Neural-network predictions for possibly hypothetical materials (not calculations).

| compound | theory | unrelaxed work of separation [J/m²] |
|---|---|---|
| MoSi2N4 monolayer in contact with Al(111) | ML-r²SCAN+rVV10 | 0.3 |
| PdSe2 monolayer in contact with TiTe2 | ML-r²SCAN+rVV10 | 0.3 |
| PdS2 monolayer in contact with Bi(01-12) | ML-r²SCAN+rVV10 | 0.4 |
| monolayer SnSe2 on Bi(01-12) | ML-r²SCAN+rVV10 | 0.4 |
| monolayer h-BN on Pt(100) | ML-r²SCAN+rVV10 | 0.5 |
| GaSe monolayer in contact with Ti2CCl2 | ML-r²SCAN+rVV10 | 0.2 |
| SnS monolayer in contact with NbSe2 | ML-r²SCAN+rVV10 | 0.4 |
| monolayer GaTe on Rh(100) | ML-r²SCAN+rVV10 | 1.6 |
| WSSe monolayer (S side down) in contact with Sb(01-12) | ML-r²SCAN+rVV10 | 0.3 |
| PbI2 monolayer in contact with Ni(100) | ML-r²SCAN+rVV10 | 1.8 |
| MoTe2 monolayer in contact with TiS2 | ML-r²SCAN+rVV10 | 0.3 |
| monolayer PtS2 on ZrSiSe | ML-r²SCAN+rVV10 | 0.3 |
| monolayer GaSe on PtTe | ML-r²SCAN+rVV10 | 0.3 |
| WSSe monolayer (S side down) in contact with TiTe2 | ML-r²SCAN+rVV10 | 0.3 |
| monolayer GeSe on Sb(0001) | ML-r²SCAN+rVV10 | 0.4 |
| monolayer phosphorene on PdBi2 | ML-r²SCAN+rVV10 | 0.4 |
| SnSe monolayer in contact with Rh(110) | ML-r²SCAN+rVV10 | 3.9 |
| GaTe monolayer in contact with NiSi2(110) | ML-r²SCAN+rVV10 | 0.3 |
| MoS2 monolayer in contact with AuAl2(111) | ML-r²SCAN+rVV10 | 0.7 |
| ZrNCl monolayer in contact with Ru(0001) | ML-r²SCAN+rVV10 | 0.5 |
| monolayer h-BN on Tl(0001) | ML-r²SCAN+rVV10 | 0.3 |
| arsenene monolayer in contact with Os(10-10) | ML-r²SCAN+rVV10 | 3.2 |
| monolayer WSSe (S side down) on Tl(0001) | ML-r²SCAN+rVV10 | 0.5 |
| monolayer MoSe2 on Mo(110) | ML-r²SCAN+rVV10 | 1.6 |